Estimates from a network trained on simulations:

When I4/mmm TiAl3(001) on R-3m Sb(0001), fit 2 is calculated with ML-r2SCAN+rVV10, the CPD is 0.06 eV. When P63/mmc Hf(10-10) on P-6m2 WC(10-11) is calculated with ML-r2SCAN+rVV10, the CPD is -0.27 eV. When a film of TmIn3(100) [Pm-3m] on Ta(100) [Im-3m] is calculated with ML-r2SCAN+rVV10, the CPD is 0.05 eV. When Fm-3m Cu(111) on Im-3m Cr(110), fit 4 is calculated with ML-r2SCAN+rVV10, the CPD is 0.09 eV.